Surrogate-model predictions

According to ML-estimated HSE06, N on Ge's site next to Y on Ge's site in diamond-cubic Ge in Fd-3m (remark: shallow levels aren't counted) has a charge-state transition level (−/2−) referenced to the VBM of 0.65 eV.
At the estimated HSE06 level, interstitial K next to interstitial Li in α-quartz SiO2 in P3221 shows a binding energy Eb for Kᵢ⁺ + Liᵢ⁺ ⇌ (Kᵢ–Liᵢ)²⁺ (positive = bound) of -1.02 eV.
At the surrogate HSE06 level, a pair made of Re on the Si site and the O vacancy in sinoite (Si₂N₂O) (remark: shallow levels aren't counted) shows an acceptor ionization energy (0/−) of 4.15 eV.
At the ML-HSE06 level, Be on W's site next to interstitial H in 2H-WS2 in P63/mmc shows a binding energy Eb for EF at the VBM (positive = bound) of 1.22 eV.
According to surrogate HSE06, a pair made of As on the Zr site and the O self-interstitial in monoclinic ZrO₂ in P2₁/c (remark: shallow levels aren't counted) has a charge-state transition level (2+/+) referenced to the VBM of 0.92 eV.
At the ML-predicted HSE06 level, B on Hf's site next to W on Hf's site in monoclinic HfO2 in P21/c shows a binding energy Eb for B(Hf)⁻ + W(Hf)⁻ ⇌ (B(Hf)–W(Hf))²⁻ (positive = bound) of 0.18 eV.
According to ML-HSE06, a pair made of As on the Al site and Ti on the Al site in alpha-Al₂O₃ has a binding energy Eb for As(Al)²⁻ + Ti(Al)⁻ ⇌ (As(Al)–Ti(Al))³⁻ (positive = bound) of -0.18 eV.
According to surrogate HSE06, a pair made of Cl on the O site and Cu in an interstitial position in rutile TiO₂ in P4₂/mnm (remark: shallow levels aren't counted) has a charge-state transition level (3+/2+) referenced to the VBM of 1.59 eV.
At the estimated HSE06 level, a pair made of F on the O site and Ta on the Hf site in HfSiO₄ in I4₁/amd shows a binding energy Eb for F(O)⁻ + Ta(Hf)²⁻ ⇌ (F(O)–Ta(Hf))³⁻ (positive = bound) of 0.39 eV.
According to estimated HSE06, Mg on Si's site next to Y on Si's site in β-Si3N4 in P63/m (remark: shallow levels aren't counted) has a charge-state transition level (2−/3−) referenced to the VBM of 2.56 eV.
According to ML-HSE06, P on Ga's site next to interstitial Be in wurtzite GaN in P63mc has a binding energy Eb for EF at the CBM (positive = bound) of 1.6 eV.
According to ML-predicted HSE06, interstitial F next to interstitial Ga in beta-Ga2O3 in C2/m has a binding energy Eb for Fᵢ⁻ + Gaᵢ³⁺ ⇌ (Fᵢ–Gaᵢ)²⁺ (positive = bound) of 1.74 eV.
At the ML-estimated HSE06 level, a pair made of a Te substitutional and Li in an interstitial position in Si shows a binding energy Eb for neutral pair from neutral constituents (positive = bound) of 0.43 eV.
At the ML-estimated HSE06 level, Ru migration by the interstitial mechanism in InGaAs2 in P-4m2 (ordered zinc-blende, charge 0) shows a migration barrier of 0.62 eV.
According to ML-predicted HSE06, a pair made of Ca on the F site and Nb on the Ca site in CaF₂ in Fm-3m has a binding energy Eb for EF at the CBM (positive = bound) of 1.6 eV.
At the surrogate HSE06 level, diffusion of interstitial Au in GaSb (q = +1) shows a migration barrier of 0.33 eV.